Approximate values from a learned model for materials that may not exist (not simulated directly)

[ML-r2SCAN shifted to the HSE06 gap + spin-orbit coupling] Sc2PoO2 in #139: n_c(589 nm) = 3.2
[ML-r2SCAN+rVV10 shifted to the HSE06 gap] S14H12CdO7 in #46: n_c(589 nm) = 1.9
[ML-r2SCAN+rVV10 shifted to the HSE06 gap] Bi2S3 (bismuth sulfide) in #44: n_c(589 nm) = 3.9
[ML-r2SCAN+rVV10 shifted to the HSE06 gap] Na6Ce21Co3Ag2Br44 in #2: n_c(589 nm) = 2.2
[ML-r2SCAN+rVV10 shifted to the HSE06 gap] ordered Bi2Te1.5Se1.5 in #160: n_c(589 nm) = 6.0
[ML-r2SCAN shifted to the HSE06 gap + spin-orbit coupling] MgS4N6 in Pnma: n_c(589 nm) = 2.1
[ML-r2SCAN+U shifted to the HSE06 gap] Ti2MnGeSb2PO14 in #2: n_c(589 nm) = 2.1
[ML-r2SCAN shifted to the HSE06 gap] Al2TiO5 in Amm2: n_c(589 nm) = 1.9
[ML-r2SCAN+U shifted to the HSE06 gap] RbRhS2 in Pbca: n_c(589 nm) = 2.9
[ML-r2SCAN+rVV10 shifted to the HSE06 gap] ZrSeO in P63mc: n_c(589 nm) = 2.9
[ML-r2SCAN shifted to the HSE06 gap] Cs3Zr2Ir3S12O4 in #2: n_c(589 nm) = 2.6
[ML-r2SCAN+U shifted to the HSE06 gap] SrFeSi4Se10 in P4/ncc: n_c(589 nm) = 2.5
[ML-r2SCAN shifted to the HSE06 gap] Ba2Ag3P3Pt3O17 in #90: n_c(589 nm) = 2.1
[ML-r2SCAN shifted to the HSE06 gap] KPH2O3 in #14: n_c(589 nm) = 1.5
[ML-r2SCAN shifted to the HSE06 gap + spin-orbit coupling] SrBiO2At in #63: n_c(589 nm) = 2.4
[ML-r2SCAN+rVV10 shifted to the HSE06 gap] C12H14N2O4S in #7: n_c(589 nm) = 1.8
[ML-r2SCAN+rVV10 shifted to the HSE06 gap] Cs8Cu2Ag2SeSO4 in #60: n_c(589 nm) = 2.1
[ML-r2SCAN+rVV10 shifted to the HSE06 gap] TaHSeS in #160: n_c(589 nm) = 3.0
[ML-r2SCAN+rVV10 shifted to the HSE06 gap] LiAu3Se2 in #164: n_c(589 nm) = 3.5
[ML-r2SCAN+rVV10 shifted to the HSE06 gap] Cs2Ag2SrCl6 in #12: n_c(589 nm) = 1.7
[ML-r2SCAN shifted to the HSE06 gap] BaLaMgNbO6 in #82: n_c(589 nm) = 2.1
[ML-r2SCAN shifted to the HSE06 gap] RbAsP2O8 in #12: n_c(589 nm) = 1.7
[ML-r2SCAN+U+rVV10 shifted to the HSE06 gap] K4Rb2Mo3Cl18 in #15: n_c(589 nm) = 1.9
[ML-r2SCAN+U shifted to the HSE06 gap] BiCrTaO6 in Cmm2: n_c(589 nm) = 2.6
[ML-r2SCAN+rVV10 shifted to the HSE06 gap] ordered CdTe0.5Se0.5 in #122: n_c(589 nm) = 2.9
[ML-r2SCAN shifted to the HSE06 gap] Rb2PbF6 (rubidium hexafluoroplumbate) in #189: n_c(589 nm) = 1.5
[ML-r2SCAN shifted to the HSE06 gap + spin-orbit coupling] RaCdTeO in P-1: n_c(589 nm) = 2.6
[ML-r2SCAN shifted to the HSE06 gap] Y4N2SeS2 in C2/m: n_c(589 nm) = 2.6
[ML-r2SCAN+rVV10 shifted to the HSE06 gap] C14H18CoN12O8 in #2: n_c(589 nm) = 1.7
[ML-r2SCAN+rVV10 shifted to the HSE06 gap] CsKMg2Sb2 in P4mm: n_c(589 nm) = 3.1
[ML-r2SCAN shifted to the HSE06 gap] RuW7S16 in #38: n_c(589 nm) = 3.2